Estimated by a model fitted to DFT

Ag₃PS₄(100) with a RuO₂(100) overlayer was studied in surrogate r2SCAN+rVV10 (remark: this method failed a lab check: work of separation), where its work of separation equals 0.7 J/m². TiGe₂(111) with a cubic NbN(100) overlayer was studied in surrogate r2SCAN+rVV10, where its work of separation equals 1.5 J/m². Within surrogate r2SCAN+rVV10, P-3m1 MgBr2(0001) on P63/mmc CuScO2(10-10) is found to have a work of separation of 0.2 J/m². SrTa₄O₁₁(101̄2) with an Y₅Ge₃(101̄0) overlayer was studied in surrogate r2SCAN+rVV10 (remark: this method failed a lab check: work of separation), where its work of separation equals 2.6 J/m². Within surrogate r2SCAN+rVV10, Nb(110) on B-ended W2B(001) (CuAl2 structure) (remark: this method has passed no lab check, and failed one on pairs that react) is found to have a work of separation of 5.2 J/m². AuSn(101̄1) with a ScAl₃(100) overlayer was studied in surrogate r2SCAN+rVV10, where its work of separation equals 2.3 J/m². Within surrogate r2SCAN+rVV10, Fd-3m HfMo2(100) on Pm-3m YAg(110) is found to have a work of separation of 3.3 J/m². Within surrogate r2SCAN+rVV10, I41/amd In2S3(001) on I4/mmm BaO2(001) is found to have a work of separation of 0.7 J/m².